Output of a DFT surrogate for real and hypothetical materials (not first-principles results).

CaPtIrO6 (calcium platinum iridium oxide) [P-31c, no. 163], (0001) facet, from the bulk band edges
functional: ML-DFT-HSE06
ionization energy: 6.4 eV

MgNi8Co3(PO4)8 [P1, no. 1]
functional: ML-DFT-HSE06
estimated band gap: 4.5 eV

junction between La0.5Bi0.5ScO3 and BaTiO3, coherently strained to (001)-oriented YInO3
functional: an ML model of a dielectric-dependent hybrid + SOC
remark: this method failed a lab check
hole barrier from the first layer into the second: 0.6 eV

LiInSe2 (lithium indium diselenide) [Pna21, no. 33], substitutional Co on the Li site, in the growth that favours it most
functional: ML-r²SCAN+rVV10 with HSE06 band edges
remark: further charges may be stable
formation energy with Fermi level in mid gap: 0.2 eV

Sr2ZnCu3Si2 (strontium zinc copper silicide) [P3m1, no. 156]
functional: ML-DFT-r2SCAN
plasma frequency: 4.5 eV

FeB4 deposited on GaN(10-10)
functional: ML-r²SCAN with HSE06 band edges
remark: this method failed a lab check
electron barrier: 0.7 eV

Y2Mn6Si4NiSn3O24 [P-1, no. 2], (021) facet
functional: ML-r²SCAN+U
ionization energy: 5.4 eV

NdCa2BN3H [P-62c, no. 190]
functional: ML-DFT-r2SCAN
remark: 4f levels left out
estimated band gap: 1.9 eV

AgBeAlS3 (silver beryllium aluminum sulfide) [C2221, no. 20], (010) facet
functional: an ML model of the study of adsorption in HSE06 (starting from r²SCAN's structures)
adsorption energy of S by HSE06: 0.8 eV

GeCu2Au [P4/mmm]
functional: ML-DFT-r2SCAN
energy of formation: 0.1 eV/atom

junction between PbHfO3 and BaSn0.5Ge0.5O3, coherently strained to (001)-oriented KTa0.75Nb0.25O3
functional: an ML model of a dielectric-dependent hybrid + SOC
remark: this method failed a lab check
electron barrier from the first layer into the second: -2.1 eV

SiGeCo6 [P-6m2, no. 187], (0001) facet
functional: ML-DFT-r2SCAN
adsorption energy of CO by r2SCAN: -1.9 eV

amorphous germanium-antimony-tellurium-sulfur (25 at.% Ge, 12 at.% Sb, 10 at.% Te and 53 at.% S)
functional: ML-r²SCAN+rVV10
remark: a learned potential made the glass
density: 3.6 g/cm³

Ca2PaNpO8 (calcium protactinium neptunium oxide) [P2/m, no. 10], (001) facet
functional: ML-DFT-r2SCAN
surface energy: 0.7 J/m2

intermetallic Y3Zn4In2 [C2/m, no. 12], (111) facet
functional: ML-DFT-r2SCAN
surface energy: 1.2 J/m2

Ni2P deposited on AlSb(001)
functional: ML-DFT-r2SCAN
interface energy: 0.6 J/m²

hexagonal Cr2AlC(0001)/orthorhombic Mg2SiO4(100) contact
functional: ML-r²SCAN+rVV10 with HSE06 band edges
remark: this method failed a lab check
electron barrier: 2.3 eV

a-La17.9Si15.6Ti5.5O45.2N15.9
functional: ML-r²SCAN+rVV10
remark: a learned potential made the glass
density: 4.9 g/cm³

ZnS0.3125Te0.6875/In0.25Ga0.75As0.75P0.25 on In0.75Al0.25As(001)
functional: ML-HSE06 + SOC
remark: this method failed a lab check
hole barrier from the first layer into the second: -0.3 eV

RbBa3Nb4Co4C8O6 [R-3m, no. 166]
functional: ML-DFT-r2SCAN
bulk modulus: 126 GPa

Hf4N5 (hafnium nitride) [C2/m, no. 12]
functional: ML-DFT-r2SCAN
phonon-limited resistivity at 300 K: 63 μΩ cm

C20H15ClN2O [P-1], H and C on each other's sites, charge: 0
functional: ML-DFT-r2SCAN
energy to exchange two nearby atoms: 0.8 eV

Mn2In4Si5O18 [Cccm, no. 66]
functional: ML-r²SCAN+U and HSE06
static permittivity: 8

LiAlTe2 (lithium aluminum telluride) [I-42d, no. 122], (110) facet
functional: ML-RPBE
adsorption energy of N by RPBE: 1.3 eV